# Learned estimates of DFT results (not first-principles results)

## AlO6Sr2W (I4/mmm, No. 139)
ML-r²SCAN+U results
hole mass: 3.4 m_e

## Cu4LaTa (F-43m, No. 216)
ML-r2SCAN meta-GGA results
estimated band gap: 0.00 eV

## Ba3O6PtZn (R-3c, No. 167), F_O defect
ML-r²SCAN with HSE06 band edges results
remark: further charges may be stable
transition level above valence band (+1/0): 2.11 eV

## junction between In0.5625Ga0.4375As and In0.8125Al0.1875P, strained to InP (001)
ML-HSE06 + spin-orbit coupling results
remark: this method failed a lab check
hole barrier from the first layer into the second: 0.49 eV

## HHgO5ScSi (Pnma, No. 62)
ML-r2SCAN meta-GGA results
electronic permittivity by r2SCAN: 3.78

## N5Sc2Ti4 (C2/m, No. 12)
ML-r2SCAN meta-GGA results
plasma frequency: 3.30 eV

## BCAO (C2, No. 5)
ML-r²SCAN+U results
electron effective mass: 0.49 m_e

## amorphous 84.5TiO2·7P2O5·8.6ZrO2
ML-r²SCAN+rVV10 results
remark: a learned potential made the glass
Young's modulus: 106 GPa

## Ba2InTe5Yb (Cmc21, No. 36)
ML-r²SCAN+rVV10 results
estimated band gap: 0.03 eV

## Au2Nd3PrS2 (Cmcm, No. 63)
ML-r2SCAN meta-GGA results
remark: 4f levels left out
estimated band gap: 0.00 eV

## Ca2GaTe5Y (Cmc21, No. 36), Y_Te defect, in the growth regime where the defect forms most readily
ML-r²SCAN+rVV10 with HSE06 band edges results
remark: further charges may be stable
formation energy with Fermi level in mid gap: 2.98 eV

## amorphous 38.2La2O3·24.4Al2O3·37.4HfO2
ML-r²SCAN+rVV10 results
remark: a learned potential made the glass
density: 6.24 g/cm³

## titanium disilicide (111) (Fddd)/monoclinic scandium tantalate (110) interface, coincidence cell 3
ML-r²SCAN+rVV10 with HSE06 band edges results
remark: this method failed a lab check
electron barrier: 1.44 eV

## RbAcMg2Be7Te11 (P-1)
ML-r²SCAN and r²SCAN+rVV10 results
electronic permittivity: 6.30

## CoNb3S6 (P6322, No. 182), neutral V_S defect, S-rich growth conditions
ML-r2SCAN meta-GGA results
formation energy: 3.53 eV

## Al2Be2Hf3N12P2Zn2 (P2/c, No. 13)
ML-HSE06 hybrid DFT results
estimated band gap: 3.01 eV

## orthorhombic calcium zirconate (001)/trigonal CaZn2As2(0001) junction
ML-r²SCAN+rVV10 results
remark: this method failed a lab check
work of separation: 0.98 J/m²

## junction between lead titanate and barium titanate, strained to NaTa0.5Sb0.5O3 (001)
an ML model of a dielectric-dependent hybrid + spin-orbit coupling results
remark: this method failed a lab check
hole barrier from the first layer into the second: 0.99 eV

## GeNb4S8 (F-43m, No. 216)
ML-r2SCAN meta-GGA results
shear modulus: 39.4 GPa

## tungsten trioxide (010)–molybdenum(110) interface
ML-r²SCAN+rVV10 results
remark: this method failed a lab check
work of separation: 1.85 J/m²

## Mg3Al2Si6O18 (Cccm)
ML-r2SCAN meta-GGA results
static dielectric constant: 4.88

## Ba5Mo3O20Te2 (Pbcn, No. 60)
ML-r²SCAN+U and HSE06 results
electronic permittivity: 3.52

## CaSc/amorphous zirconia
ML-r2SCAN meta-GGA results
remark: a learned potential made the glass; this method failed a lab check
effective work function: 3.54 eV

## junction between La0.5Bi0.5Al0.75Sc0.25O3 and Ca0.5Pb0.5ZrO3, strained to KNbO3 (001)
an ML model of a dielectric-dependent hybrid + spin-orbit coupling results
remark: this method failed a lab check
hole barrier from the first layer into the second: -0.80 eV